# Approximate values from a learned model

Calculations on amorphous SiO$_2$-La$_2$O$_3$-B$_2$O$_3$ (molar ratio 83:14.6:2.3) with ML-r2SCAN+rVV10 (remark: a learned potential made the glass) yield an average cation coordination of 4.66.

With ML-r2SCAN+rVV10, we obtain for amorphous Si51La49 oxide (remark: a learned potential made the glass) an average cation coordination of 5.63.

With ML-r2SCAN+rVV10, we obtain for amorphous In52Zn35Sn8Ga5 oxide (remark: a learned potential made the glass) an average cation coordination of 5.11.

With ML-r2SCAN+rVV10, we obtain for amorphous Si$_{0.61}$B$_{0.39}$O$_{0.56}$N$_{0.83}$ (remark: a learned potential made the glass) an average cation coordination of 3.58.

With ML-r2SCAN+rVV10, we obtain for amorphous Ni60Si40 oxide (remark: a learned potential made the glass) an average cation coordination of 4.34.

Calculations on amorphous 85ZnO·15SnO2 with ML-r2SCAN+rVV10 (remark: a learned potential made the glass) yield an average cation coordination of 4.43.

With ML-r2SCAN+rVV10, we obtain for amorphous Mg82Ge13Fe5 oxide (remark: a learned potential made the glass) an average cation coordination of 4.76.

With ML-r2SCAN+rVV10, we obtain for amorphous Ti52Bi45Ge3 oxide (remark: a learned potential made the glass) an average cation coordination of 5.62.

Calculations on amorphous TiO$_2$-La$_2$O$_3$ (molar ratio 67.5:32.5) with ML-r2SCAN+rVV10 (remark: a learned potential made the glass) yield an average cation coordination of 6.44.

With ML-r2SCAN+rVV10, we obtain for amorphous SiO$_2$-P$_2$O$_5$-Y$_2$O$_3$ (molar ratio 80.2:13.8:6) (remark: a learned potential made the glass) an average cation coordination of 4.20.

Calculations on amorphous MgO$_{0.55}$N$_{0.3}$ with ML-r2SCAN+rVV10 (remark: a learned potential made the glass) yield an average cation coordination of 4.39.

Calculations on amorphous SiO$_2$-La$_2$O$_3$-Al$_2$O$_3$ (molar ratio 77.3:19.6:3.1) with ML-r2SCAN+rVV10 (remark: a learned potential made the glass) yield an average cation coordination of 5.00.

Calculations on amorphous HfO$_2$-La$_2$O$_3$-Bi$_2$O$_3$ (molar ratio 64.9:29.7:5.4) with ML-r2SCAN+rVV10 (remark: a learned potential made the glass) yield an average cation coordination of 6.43.

Calculations on amorphous Pt58Ba42 oxynitride with 44% N with ML-r2SCAN+rVV10 (remark: a learned potential made the glass) yield an average cation coordination of 5.34.

Calculations on amorphous B$_{0.38}$Te$_{0.32}$Y$_{0.3}$O$_{0.8}$N$_{0.58}$ with ML-r2SCAN+rVV10 (remark: a learned potential made the glass) yield an average cation coordination of 4.50.

Calculations on amorphous B$_2$O$_3$-Al$_2$O$_3$-Na$_2$O (molar ratio 62:23:15) with ML-r2SCAN+rVV10 (remark: a learned potential made the glass) yield an average cation coordination of 3.78.

Calculations on amorphous Al$_2$O$_3$-SnO$_2$-ZnO (molar ratio 26.6:45.6:27.8) with ML-r2SCAN+rVV10 (remark: a learned potential made the glass) yield an average cation coordination of 5.02.

Calculations on amorphous La$_{0.86}$B$_{0.14}$O$_{0.54}$N$_{0.64}$ with ML-r2SCAN+rVV10 (remark: a learned potential made the glass) yield an average cation coordination of 5.39.

With ML-r2SCAN+rVV10, we obtain for amorphous Te64Zr22Ta14 oxide (remark: a learned potential made the glass) an average cation coordination of 4.75.

With ML-r2SCAN+rVV10, we obtain for amorphous MgO/ZrO$_2$-doped SiO$_2$ (12 mol% MgO and 3 mol% ZrO$_2$) (remark: a learned potential made the glass) an average cation coordination of 4.08.

With ML-r2SCAN+rVV10, we obtain for amorphous Si57Nb43 oxynitride with 44% N (remark: a learned potential made the glass) an average cation coordination of 4.55.

With ML-r2SCAN+rVV10, we obtain for amorphous Y82B18 oxide (remark: a learned potential made the glass) an average cation coordination of 5.82.

With ML-r2SCAN+rVV10, we obtain for amorphous ZrO$_2$-Al$_2$O$_3$-La$_2$O$_3$ (molar ratio 80.2:10.2:9.6) (remark: a learned potential made the glass) an average cation coordination of 6.28.

Calculations on amorphous SiO$_2$-SnO$_2$ (39 mol% SnO$_2$, balance SiO$_2$) with ML-r2SCAN+rVV10 (remark: a learned potential made the glass) yield an average cation coordination of 4.54.